Within ML-r2SCAN with HSE06 band edges, magnesium replacing hydrogen in Gd2H4Se (R-3m) (remark: further charges may be stable) is found to have a transition level above valence band (0/-1) of 1.7 eV.
An oxygen interstitial in SrCO3 (Pmmn) was studied in ML-DD-RSH-CAM (remark: further charges may be stable), where its transition level above valence band (0/-1) equals 4.0 eV.
Within ML-r2SCAN with HSE06 band edges, a calcium-site vacancy in Hg2CaO2 (C2/m) (remark: further charges may be stable) is found to have a transition level above valence band (0/-1) of 0.6 eV.
Indium on the nitrogen site in In3ScN4 (Cm) was studied in ML-r2SCAN with HSE06 band edges (remark: further charges may be stable), where its transition level above valence band (0/-1) equals 1.8 eV.
Magnesium on the boron site in MgB2O4 (Fd-3m) was studied in ML-DD-RSH-CAM (remark: further charges may be stable), where its transition level above valence band (0/-1) equals 2.7 eV.
Within ML-r2SCAN+rVV10 with HSE06 band edges, a bromine-site vacancy in TiTh3Br4N4 (C2/m) (remark: further charges may be stable) is found to have a transition level above valence band (0/-1) of 2.8 eV.
Within ML-r2SCAN with HSE06 band edges, Ti on Ta's site in Na7TaS6 (Pc) (remark: further charges may be stable) is found to have a transition level above valence band (0/-1) of 1.0 eV.
Within ML-r2SCAN+rVV10 with HSE06 band edges, fluorine replacing tellurium in InSiTe3 (P-31m) (remark: further charges may be stable) is found to have a transition level above valence band (0/-1) of 0.9 eV.
An antimony-site vacancy in LaSr2Sb3O11 (Pn-3) was studied in ML-DFT-HSE06 (remark: further charges may be stable), where its transition level above valence band (0/-1) equals 1.9 eV.
Al on Zn's site in Na3Be2ZnP3 (P-62m) was studied in ML-DFT-HSE06 (remark: further charges may be stable), where its transition level above valence band (0/-1) equals 1.6 eV.
Within ML-DD-RSH-CAM, N on S's site in MgS3 (P-421m) (remark: further charges may be stable) is found to have a transition level above valence band (0/-1) of 2.0 eV.
Lithium replacing cadmium in CdCsP3O9 (Pnma) was studied in ML-r2SCAN with HSE06 band edges (remark: further charges may be stable), where its transition level above valence band (0/-1) equals 1.9 eV.
Magnesium on the aluminum site in olivine-type Al2MgS4 was studied in ML-DD-RSH-CAM (remark: further charges may be stable), where its transition level above valence band (0/-1) equals 0.8 eV.
Ru on In's site in CuHg2InS4 (Pmn21) was studied in ML-DD-RSH-CAM (remark: further charges may be stable), where its transition level above valence band (0/-1) equals 1.4 eV.
Nickel replacing bismuth in Bi2BaO4 (C2/m) was studied in ML-DFT-HSE06 (remark: further charges may be stable), where its transition level above valence band (0/-1) equals 1.6 eV.
Within ML-r2SCAN with HSE06 band edges, Sb on Mn's site in SrMn2Sb2 (P-3m1) (remark: further charges may be stable) is found to have a transition level above valence band (0/-1) of 0.7 eV.
Within ML-DFT-HSE06, dysprosium replacing hafnium in HfSr2O4 (I4/mmm) (remark: further charges may be stable; 4f levels left out) is found to have a transition level above valence band (0/-1) of 0.7 eV.
A sulfur-site vacancy in Sr4As2S (I-42d) was studied in ML-DD-RSH-CAM (remark: further charges may be stable), where its transition level above valence band (0/-1) equals 2.3 eV.
Nitrogen replacing oxygen in BaSb2O6 (P-31m) was studied in ML-DFT-HSE06 (remark: further charges may be stable), where its transition level above valence band (0/-1) equals 3.0 eV.
Titanium replacing niobium in Nb2O5 (C2/c) was studied in ML-r2SCAN with HSE06 band edges (remark: further charges may be stable), where its transition level above valence band (0/-1) equals 1.0 eV.
Within ML-r2SCAN+rVV10 with HSE06 band edges, oxygen replacing selenium in Ba2As2Se6 (P2_1/c) (remark: further charges may be stable) is found to have a transition level above valence band (0/-1) of 2.2 eV.
Gadolinium replacing zirconium in β-ZrNBr was studied in ML-r2SCAN+rVV10 with HSE06 band edges (remark: further charges may be stable; 4f levels left out), where its transition level above valence band (0/-1) equals 0.1 eV.
Na on V's site in NaUVO6 (P21/c) was studied in ML-DFT-HSE06 (remark: further charges may be stable), where its transition level above valence band (0/-1) equals 2.1 eV.
Within ML-DD-RSH-CAM, gallium on the yttrium site in GaYBa5S11 (P321) (remark: further charges may be stable) is found to have a transition level above valence band (0/-1) of 2.4 eV.
Within ML-DFT-HSE06, nitrogen replacing oxygen in AlAgO2 (R-3m) (remark: further charges may be stable) is found to have a transition level above valence band (0/-1) of 1.0 eV.
Within ML-r2SCAN+rVV10 with HSE06 band edges, carbon replacing antimony in Tl4Sb4TeS7 (P1) (remark: further charges may be stable) is found to have a transition level above valence band (0/-1) of 0.2 eV.
An oxygen-site vacancy in BaSO3 (P2_1/m) was studied in ML-DFT-HSE06 (remark: further charges may be stable), where its transition level above valence band (0/-1) equals 5.0 eV.
Fe on Ta's site in MgTa2O6 (P42/mnm) was studied in ML-DFT-HSE06 (remark: further charges may be stable), where its transition level above valence band (0/-1) equals 0.8 eV.
Within ML-r2SCAN+rVV10 with HSE06 band edges, Cl on O's site in Pb2O3 (R-3) (remark: further charges may be stable) is found to have a transition level above valence band (0/-1) of 1.8 eV.
Within ML-DD-RSH-CAM, vanadium replacing zinc in AlZnON (Pmc2_1) (remark: further charges may be stable) is found to have a transition level above valence band (0/-1) of 4.3 eV.
A sulfur-site vacancy in HfSr2S4 (P2_1/c) was studied in ML-r2SCAN with HSE06 band edges (remark: further charges may be stable), where its transition level above valence band (0/-1) equals 3.3 eV.
Within ML-r2SCAN with HSE06 band edges, an arsenic-site vacancy in AlGaAs2 (P-4m2) (remark: further charges may be stable) is found to have a transition level above valence band (0/-1) of 1.1 eV.